# A fitted model's guesses for known or invented materials

Within ML-r2SCAN, AsCe₃Si₂Zn₃ (P2/m, No. 10) is found to have a ρ(300 K) of 101 uOhm cm.

The (313̄) surface of Bi₂F₂O₉Rb₂Se₃ (Cm, No. 8) (from the bulk band edges) was studied in ML-r2SCAN, where its IP equals 6.15 eV.

The (211) surface of BiPd₄Pt₄ (I4/mmm, No. 139) was studied in ML-r2SCAN, where its E_ads(F) from r2SCAN equals 0.04 eV.

Within ML-r²SCAN+rVV10 with HSE06 band edges, a film of YOF(0001) on Ta₃N₅(110) is found to have a VBO (YOF relative to Ta₃N₅) of -2.16 eV.

Within ML-r2SCAN, Fe and Ir on each other's sites in Mg4FeIr3 (I4/mmm) (charge: 0) is found to have a site-exchange energy for two neighboring atoms of 0.02 eV.

N_{Te} in Ag₂SSnTe₂ (Cmc2₁, No. 36) was studied in ML-r²SCAN+rVV10 with HSE06 band edges (remark: further charges may be stable), where its acceptor ionization energy (0/-1) equals 0.09 eV.

Within ML-HSE06, CuF₆LuRh (P3̄1c, No. 163) is found to have an estimated energy band gap of 1.12 eV.

Within ML-r2SCAN, the (101) surface of InMo₂NbO₁₄Si₂ (P1̄, No. 2) is found to have an IP of 7.94 eV.

LaMg₆Mo₂Sr₂Zn₈ (P4/nmm, No. 129) was studied in ML-r2SCAN, where its free-carrier plasma frequency equals 3.22 eV.

Al₀.₅₆₂₅In₀.₄₃₇₅As/GaP₀.₂₅As₀.₇₅, coherently strained to (001)-oriented In₀.₅₆₂₅Ga₀.₄₃₇₅As₀.₈₁₂₅Sb₀.₁₈₇₅ was studied in ML-HSE06 with spin–orbit coupling (remark: this method failed a lab check), where its VBO (In₀.₄₃₇₅Al₀.₅₆₂₅As relative to GaAs₀.₇₅P₀.₂₅) equals -0.43 eV.

As₄Co₂GeSi (I4̄, No. 82) was studied in ML-r²SCANh (remark: without LO-TO splitting), where its maximum zone-center phonon frequency (no LO-TO splitting) equals 404 cm-1.

Within ML-r2SCAN, the (210) surface of Au₂SSe₃Si₂ (Pmn2₁, No. 31) is found to have an IP of 5.79 eV.

Within ML-r2SCAN, Co–Fe–Nb glass (43 at.% Co, 35 at.% Fe and 22 at.% Nb) (remark: a learned potential made the glass; the modulus is about 15% above a fully relaxed glass's) is found to have a Young's modulus E of 152 GPa.

Within ML-r²SCAN+rVV10 with HSE06 band edges, P-3m1 CaMg2As2(10-11) on R-3m Bi2GeTe4(0001) is found to have a VBO (CaMg₂As₂ relative to Bi₂GeTe₄) of 0.73 eV.

Mg_{Ga} in Ga₂O₇Si₂ (Fd3̄m, No. 227) was studied in ML-DD-RSH-CAM (remark: further charges may be stable), where its acceptor ionization energy (0/-1) equals 1.76 eV.

Within ML-r2SCAN, the (111̄) surface of AgFeS₂ (P2₁/c, No. 14) is found to have a surface energy of 0.38 J m⁻².

Pd₃Sn/CdS(0001) was studied in ML-r2SCAN, where its interfacial energy γ equals 0.82 J m⁻².

Y2InAs3 (P63/mmc) was studied in ML-r2SCAN, where its enthalpy of formation equals -1.18 eV atom⁻¹.

La₄P₂STe (P2/m, No. 10) was studied in ML-r²SCAN+rVV10, where its free-carrier plasma frequency equals 3.54 eV.

Within ML-r2SCAN, the (010) surface of Al₁₃Ga₂Pd₄ (Cmcm, No. 63) is found to have a surface energy of 1.16 J m⁻².

Ni₂O₇Sb₂ (Fd3̄m, No. 227) was studied in ML-GW (G0W0 from r²SCAN), where its estimated energy band gap equals 2.39 eV.

Within ML-r²SCAN+rVV10, Ra2In2Ga4XeBr18 (Pmmm) is found to have an enthalpy of formation of -1.20 eV atom⁻¹.

In₂NiSe₄ (P4₂mc, No. 105) was studied in ML-r²SCAN+rVV10, where its hole mass equals 1.59 m_0.

Within an ML model of a learned potential, amorphous Al₀.₃₆Mg₀.₃₃Si₀.₁₉La₀.₁₂Ox is found to have a mass density ρ_m of 3.36 g/cm^3.